Values estimated by a neural network for materials that may not exist (not first-principles results).

With ML-DD-r²SCANH with spin-orbit coupling, we obtain for Ba6Sr3As2P4O24 (P-1, #2) an estimated E_gap of 8.05 eV.